Formula & Space group & Theory & Predicted bandgap [eV] \\
\hline
Na3MnGa2O6(OH)4 & Pnma & ML-DFT-r2SCAN & 0.89 \\
LuTi28As24Ru4C7 & Pmm2 & ML-DFT-r2SCAN & 0.00 \\